Surrogate-model predictions

compound & space group & case & theory & remark & result \\
\hline
HfO₂ & Pca2₁ & substitutional boron impurity at the hafnium site paired with a manganese interstitial defect & ML-predicted DFT-HSE06 & shallow levels aren't counted & (0/-) level's depth below the conduction band minimum 1.95 eV \\
4H-CSi & - & substitutional sulfur impurity at the carbon site paired with a substitutional sulfur impurity at the carbon site & surrogate DFT-HSE06 & - & pairing energy (p-type limit, EF = Ev, isolated defects minus complex) -1.84 eV \\
zinc-blende ZnSe & F-43m & O on Se's site next to a vacancy of Zn & estimated DFT-HSE06 & - & pairing energy (O_Se (q = 0) + V_Zn (q = -2) -> (O_Se-V_Zn) (q = -2), isolated defects minus complex) 0.36 eV \\
alpha-BeO & - & substitutional cadmium impurity at the beryllium site paired with a substitutional yttrium impurity at the beryllium site & ML-DFT-HSE06 & - & pairing energy (Cd_Be (q = -2) + Y_Be (q = -1) -> (Cd_Be-Y_Be) (q = -3), isolated defects minus complex) 0.69 eV \\
OSn & P4/nmm & interstitial potassium diffusion, tetragonal, +1 charge state & ML-predicted DFT-r2SCAN & - & migration barrier 0.53 eV \\
wurtzite GaN & - & substitutional arsenic impurity at the nitrogen site paired with a substitutional hafnium impurity at the gallium site & surrogate DFT-HSE06 & - & pairing energy (neutral defects, isolated defects minus complex) -0.17 eV \\
β-N₄Si₃ & - & substitutional carbon impurity at the nitrogen site paired with a substitutional lutetium impurity at the silicon site & ML-DFT-HSE06 & - & pairing energy (C_N (q = -1) + Lu_Si (q = -1) -> (C_N-Lu_Si) (q = -2), isolated defects minus complex) -1.27 eV \\
alpha-CaF₂ & - & substitutional rhenium impurity at the calcium site paired with a substitutional tin impurity at the calcium site & surrogate DFT-HSE06 & - & pairing energy (Re_Ca (q = -1) + Sn_Ca (q = 0) -> (Re_Ca-Sn_Ca) (q = -1), isolated defects minus complex) 1.18 eV \\
HfZrO4 & Pc & Ta on Hf's site next to Ta on Zr's site, an ordered alloy & ML-predicted DFT-HSE06 & shallow levels aren't counted & (+/0) level's depth below the conduction band minimum 1.01 eV \\
monoclinic O₂Zr & P2₁/c & substitutional aluminum impurity at the zirconium site paired with a substitutional silicon impurity at the zirconium site & surrogate DFT-HSE06 & - & pairing energy (Al_Zr (q = -1) + Si_Zr (q = -2) -> (Al_Zr-Si_Zr) (q = -3), isolated defects minus complex) 0.14 eV \\
AlN & P63mc & Hf migration by the interstitial mechanism, wurtzite, charge +2 & ML-DFT-r2SCAN & - & migration barrier 1.95 eV \\
α-quartz O₂Si & P3₂21 & substitutional phosphorus impurity at the silicon site paired with a potassium interstitial defect & ML-predicted DFT-HSE06 & - & pairing energy (P_Si (q = +1) + Kᵢ (q = +1) -> (P_Si-Kᵢ) (q = +2), isolated defects minus complex) -1.16 eV \\
corundum (Al₂O₃) & - & substitutional lutetium impurity at the aluminum site paired with a substitutional lutetium impurity at the aluminum site & ML-estimated DFT-HSE06 & shallow levels aren't counted & (-/2-) level relative to the valence band maximum 8.1 eV \\
anatase O₂Ti & I4₁/amd & substitutional indium impurity at the titanium site paired with a lithium interstitial defect & estimated DFT-HSE06 & - & pairing energy (In_Ti (q = 0) + Liᵢ (q = +1) -> (In_Ti-Liᵢ) (q = +1), isolated defects minus complex) 0.08 eV \\
TeZn & F4̄3m & interstitial cobalt diffusion, zinc-blende, +1 charge state & ML-estimated DFT-r2SCAN & - & migration barrier 0.49 eV \\
zinc-blende CdTe & F-43m & Ag on Cd's site next to Ta on Cd's site & surrogate DFT-HSE06 & - & pairing energy (neutral defects, isolated defects minus complex) 1.65 eV \\